Estimates for ideal, clean interfaces

| formula | functional | remark | result |
|---|---|---|---|
| ZnSnAs2(110) (I-42d) with a Na(100) (Im-3m) overlayer | ML-predicted r2SCAN+rVV10 | this method failed a lab check: work of separation | work of separation (WoS) 1.21 J/m^2 |
| Ag2O(110) (Pn-3m) with an InGaAs2(100) (P-4m2) [zincblende (110)] overlayer | ML-predicted r2SCAN+rVV10 | - | work of separation (WoS) 1.42 J/m^2 |
| Ir2P(111) (Fm-3m) with a MnIr(112) (P4/mmm) overlayer | ML-predicted r2SCAN+rVV10 | - | work of separation (WoS) 4 J/m^2 |
| Cmcm V2B3(010) on P-3m1 La2O2Se(0001) | ML-predicted r2SCAN+rVV10 | this method failed a lab check: work of separation | work of separation (WoS) 1.76 J/m^2 |
| Pnma TiSi(001) on Pm-3m RuAl(111) | ML-predicted r2SCAN+rVV10 | - | work of separation (WoS) 5.12 J/m^2 |
| P42/mmc PtS(001) on Fm-3m SrTe(100) | ML-predicted r2SCAN+rVV10 | - | work of separation (WoS) 0.39 J/m^2 |
| PbClF(001) (P4/nmm) with an Ag(111) (Fm-3m) overlayer | ML-predicted r2SCAN+rVV10 | this method failed a lab check: work of separation | work of separation (WoS) 0.41 J/m^2 |
| Pnma Co2Si(001) on R-3c FeBO3(10-14) | ML-predicted r2SCAN+rVV10 | this method failed a lab check: work of separation | work of separation (WoS) 1.4 J/m^2 |
| P41212 Ti5Si4(100) on Fm-3m Ca(111) | ML-predicted r2SCAN+rVV10 | - | work of separation (WoS) 2.05 J/m^2 |
| TiSi2(001) (Cmcm) with a CoAl(110) (Pm-3m) overlayer | ML-predicted r2SCAN+rVV10 | - | work of separation (WoS) 3.3 J/m^2 |
| Ag(001) on AlN(11−20) (wurtzite structure) | ML-predicted r2SCAN+rVV10 | this method failed its lab check | interfacial cleavage energy 1.19 J/m^2 |
| Ti2N(110) (P42/mnm) with a ZrRh3(111) (Pm-3m) overlayer | ML-predicted r2SCAN+rVV10 | - | work of separation (WoS) 4.52 J/m^2 |
| Bi(0001) coating on KCl(001) (rock salt type) | ML-predicted r2SCAN+rVV10 | this method failed a lab check: a work of adhesion's change between two substrates | interfacial cleavage energy 0.19 J/m^2 |
| SrCN2(01-12) (R-3m) with a Si3N4(10-10) (P63/m) overlayer | ML-predicted r2SCAN+rVV10 | - | work of separation (WoS) 1.46 J/m^2 |
| P4/mmm TiAlN2(110) [rock salt (100)] on Pm-3m NiAl(110) | ML-predicted r2SCAN+rVV10 | - | work of separation (WoS) 1.73 J/m^2 |
| P-3m1 Ti2O(10-10) on Pnma TlF3(010) | ML-predicted r2SCAN+rVV10 | this method failed a lab check: work of separation | work of separation (WoS) 8.19 J/m^2 |
| CrO2(100) (P42/mnm) with a Bi3Se4(0001) (R-3m) overlayer | ML-predicted r2SCAN+rVV10 | - | work of separation (WoS) 0.56 J/m^2 |
| W(110) coating on N-terminated Ta2N(0001) (ε-Fe2N type) | ML-predicted r2SCAN+rVV10 | this method has passed no lab check, and failed one on pairs that react | interfacial cleavage energy 4.23 J/m^2 |
| TmIn3(100) (Pm-3m) with a Pd4S(001) (P-421c) overlayer | ML-predicted r2SCAN+rVV10 | - | work of separation (WoS) 3.46 J/m^2 |
| Th(100) (Fm-3m) with a Hf3AlN(021) (Cmcm) overlayer | ML-predicted r2SCAN+rVV10 | - | work of separation (WoS) 2.98 J/m^2 |
| FeCo(110) (Pm-3m) with a CaAg(111) (Cmcm) overlayer | ML-predicted r2SCAN+rVV10 | - | work of separation (WoS) 2.42 J/m^2 |
| HfC(100) (Fm-3m) with a CuTe(001) (Pmmn) overlayer | ML-predicted r2SCAN+rVV10 | - | work of separation (WoS) 0.77 J/m^2 |
| Pm-3m ErMg(110) on Pm-3m ThTe(110) | ML-predicted r2SCAN+rVV10 | - | work of separation (WoS) 1.98 J/m^2 |
| CoAl(110) coating on W5Si3(101) (W5Si3 type) | ML-predicted r2SCAN+rVV10 | this method has passed no lab check, and failed one on pairs that react | interfacial cleavage energy 3.99 J/m^2 |